Br₂O₅ is associated with an ML-estimated melting point of 400 K.